Estimates for ideal, clean interfaces

| Crystal | Functional | Remark | Result |
|---|---|---|---|
| hexagonal AlN (10-10)/TiSi2-type RuAl2 (101) | surrogate r2SCAN+rVV10 | - | work per unit area to separate the interface into two free surfaces 2.12 J/m^2 |
| Pnma ZrGe(001) on Cmcm La3TaO7(110) | surrogate r2SCAN+rVV10 | this method failed a lab check: work of separation | work per unit area to separate the interface into two free surfaces 2.09 J/m^2 |
| I4/mcm Ta2Si(112) on P63/mmc InGaO3(10-12) | surrogate r2SCAN+rVV10 | this method failed a lab check: work of separation | work per unit area to separate the interface into two free surfaces 2.84 J/m^2 |
| rhombohedral NiS (10-11)/M'-GdTaO4 (010) | surrogate r2SCAN+rVV10 | this method failed a lab check: work of separation | work per unit area to separate the interface into two free surfaces 0.52 J/m^2 |
| Ga (010) on TiO2 (110) (brookite structure) | surrogate r2SCAN+rVV10 | this method failed a lab check: a work of adhesion's change between two substrates | reversible work per unit area to separate the interface into two free surfaces 0.66 J/m^2 |
| tetragonal CoPt (101)/trigonal La2O3 (0001) | surrogate r2SCAN+rVV10 | this method failed a lab check: work of separation | work per unit area to separate the interface into two free surfaces 1.08 J/m^2 |
| fcc Pb (110)/hexagonal Re (0001) | surrogate r2SCAN+rVV10 | - | work per unit area to separate the interface into two free surfaces 2.13 J/m^2 |
| L12 HfIr3 (110)/orthorhombic ZrSi (111) | surrogate r2SCAN+rVV10 | - | work per unit area to separate the interface into two free surfaces 4.55 J/m^2 |
| B2 HoRh (110)/hexagonal Zr (10-10) | surrogate r2SCAN+rVV10 | - | work per unit area to separate the interface into two free surfaces 3.12 J/m^2 |
| zinc-blende ZnTe (110)/tetragonal NaMgAs (001) | surrogate r2SCAN+rVV10 | - | work per unit area to separate the interface into two free surfaces 0.24 J/m^2 |
| Ag (001) on Si-terminated Ti3SiC2 (0001) (312 MAX structure) | surrogate r2SCAN+rVV10 | this method has passed no lab check, and failed one on pairs that react | reversible work per unit area to separate the interface into two free surfaces 2.25 J/m^2 |
| MAX-phase Ti2GaN (0001)/B20 PdGa (111) | surrogate r2SCAN+rVV10 | - | work per unit area to separate the interface into two free surfaces 3.95 J/m^2 |
| FeB-type ZrGe (010)/orthorhombic BaI2 (100) | surrogate r2SCAN+rVV10 | this method failed a lab check: work of separation | work per unit area to separate the interface into two free surfaces 0.65 J/m^2 |
| CrB-type NiB (010)/cubic ScAs (100) | surrogate r2SCAN+rVV10 | - | work per unit area to separate the interface into two free surfaces 1.55 J/m^2 |
| tetragonal TiAl (110)/cubic Ni3Ge (100) | surrogate r2SCAN+rVV10 | - | work per unit area to separate the interface into two free surfaces 5.1 J/m^2 |
| La (111) on NiSi (011) (MnP structure) | surrogate r2SCAN+rVV10 | this method has passed no lab check, and failed one on pairs that react | reversible work per unit area to separate the interface into two free surfaces 3.13 J/m^2 |